# Estimates from a network trained on simulations for materials that may not exist (not simulated directly)

strontium hydride chloride (001) grown on Ag2SiSe3(001) (P21/c) by ML-r2SCAN+rVV10 with HSE06 band edges -> ΔEv (SrHCl relative to Ag2SiSe3) -1.23 eV
yttrium platinum antimonide (100) grown on bismuth oxyselenide (103), coincidence cell 2 by ML-r2SCAN+rVV10 with HSE06 band edges -> ΔEv (YPtSb relative to Bi2O2Se) 1.75 eV
molybdenum diselenide (0001) grown on aluminum nitride (11-20) by ML-r2SCAN+rVV10 with HSE06 band edges -> ΔEv (MoSe2 relative to AlN) 1.37 eV
iron disulfide (100) grown on barium germanate (001) by ML-r2SCAN+rVV10 with HSE06 band edges -> ΔEv (FeS2 relative to BaGeO3) 1.93 eV
zirconium trisulfide (001) grown on Mg2PN3(100) by ML-r2SCAN+rVV10 with HSE06 band edges -> ΔEv (ZrS3 relative to Mg2PN3) -1.17 eV
copper gallium telluride (110) grown on cesium oxide (10-14) by ML-r2SCAN+rVV10 with HSE06 band edges -> ΔEv (CuGaTe2 relative to Cs2O) 0.13 eV
Ba2ZnBi2(010) grown on iron trigallide (001) by ML-r2SCAN+rVV10 with HSE06 band edges -> ΔEv (Ba2ZnBi2 relative to FeGa3) 0.55 eV
cubic cadmium selenide (110) grown on cubic cadmium sulfide (110), coincidence cell 2 by ML-r2SCAN+rVV10 with HSE06 band edges -> ΔEv (CdSe relative to CdS) 0.56 eV